Estimates for ideal, clean interfaces

estimated r²SCAN+rVV10 predicts that Cr(110) on MoN(10−10) (δ-MoN structure) (remark: this method has passed no lab check, and failed one on pairs that react) has a work of separation (WoS) of 3.85 J m-2.

estimated r²SCAN+rVV10 predicts that a film of tetragonal TaO2(101) on tetragonal Ta2Ni(211) has a work of interfacial separation of 3.22 J m-2.

estimated r²SCAN+rVV10 gives Pm-3m ZrRu(110) on F-43m LiZnP(110) (remark: this method failed a lab check: work of separation) a work of interfacial separation of 2.58 J m-2.

estimated r²SCAN+rVV10 predicts that P63/m Nb3Se4(10-10) on F-43m AlSb(110) (remark: this method failed a lab check: work of separation) has a work of interfacial separation of 0.82 J m-2.